Output of a DFT surrogate for known or invented materials (not simulated directly).

ML-r2SCAN run on WSc₄Sb₄ (Pmm2, no. 25) finished: ΔH_f = -0.75 eV atom⁻¹
ML-r2SCAN run on Hg₄As₂O₇ (Pnma, no. 62) finished: elastic shear modulus = 14.0 GPa
ML-r2SCAN run on RbCuZnF6 (P312) finished: effective hole mass = 31.8 m_0
ML-HSE06 run on Li₆MgTe₄ (Cmcm, no. 63), point defect Mg_Te (remark: further charges may be stable) finished: (+1/0) thermodynamic transition level above the valence band edge = 2.00 eV
ML-r2SCAN run on Nb2V3Ga (R-3m) finished: Drude plasma frequency = 3.46 eV
an ML model of a learned potential run on amorphous Si83Mn17 oxynitride with 12% N finished: mass density ρ_m = 2.58 g/cm^3
ML-r²SCAN with HSE06 band edges run on ScNi₂Ga/Si(001) interface, with Ag segregated at the interface (remark: this method failed a lab check) finished: electron injection barrier = 0.25 eV
an ML model of a dielectric-dependent hybrid with spin–orbit coupling run on Y₀.₅Bi₀.₅Ga₀.₂₅Lu₀.₇₅O₃–AgNbO₃ heterointerface, (001) orientation, at the in-plane lattice constant of Y₀.₅Bi₀.₅Al₀.₅Lu₀.₅O₃ (remark: this method failed a lab check) finished: valence band step from AgNbO₃ to Y₀.₅Bi₀.₅Ga₀.₂₅Lu₀.₇₅O₃ = 0.26 eV
an ML model of a dielectric-dependent hybrid with spin–orbit coupling run on Ba₀.₅Pb₀.₅Hf₀.₇₅Ti₀.₂₅O₃–KNbO₃ heterointerface, (001) orientation, at the in-plane lattice constant of AgNbO₃ (remark: this method failed a lab check) finished: valence band step from KNbO₃ to Ba₀.₅Pb₀.₅Hf₀.₇₅Ti₀.₂₅O₃ = 0.77 eV
ML-r2SCAN run on Y₄C₂Te (Cmcm, no. 63), neutral point defect V_C, in the carbon-rich limit finished: defect formation enthalpy ΔH_f = 1.45 eV
ML-r2SCAN run on BaAu₂NbS₄ (I4/mmm, no. 139) finished: elastic shear modulus = 18.7 GPa
ML-r²SCAN+rVV10 run on Er₁₆Mo₁₆O₈₇Te (Cm, no. 8) (remark: 4f levels left out) finished: predicted band gap = 2.64 eV
ML-r²SCAN+U run on Ba₂Fe₃Co₂P₃O₁₅ (P1̄, no. 2) finished: ΔH_f = -2.39 eV atom⁻¹
ML-HSE06 with spin–orbit coupling run on Ga₀.₇₅In₀.₂₅As–InP heterointerface, (001) orientation, at the in-plane lattice constant of GaAs (remark: this method failed a lab check) finished: valence band step from InP to In₀.₂₅Ga₀.₇₅As = 0.39 eV
ML-r2SCAN run on Pt₃Si(011) slab (Imma, no. 74) finished: work function φ = 5.38 eV
ML-r²SCAN+rVV10 run on ZnGa₂SnP₄ (I4̄2m, no. 121) (remark: without LO-TO splitting) finished: highest optical phonon frequency at Γ = 379 cm-1